Crystal	Space group	Method	Longitudinal wave speed cL [km s⁻¹]
Ag3ZnLa8Se16	P-6	ML-r²SCAN	3.9
Zr2AlN MAX phase	-	ML-r²SCAN	7.2
Mn3NSe	Cmcm	ML-r²SCAN	4.9
Ta4Al20ZnNi7	I4/mmm	ML-r²SCAN	6.5
RaLi4Ti6O16	P-4	ML-r²SCAN	6.4
iron(III) oxybromide (FeOBr)	P42/m	ML-r2SCAN+U	3.7
La5AuPd19	I4mm	ML-r²SCAN	4.1
Pu5O2	C2/c	ML-r²SCAN	3.0
Y2Ti2O5Se2	I4/mmm	ML-r2SCAN+rVV10	5.8
Y2ZrMnNi4Rh4	P-6m2	ML-r²SCAN	5.2
HoCu4Ag	F-43m	ML-r²SCAN	4.3
LuScGeTe	I41/amd	ML-r²SCAN	4.3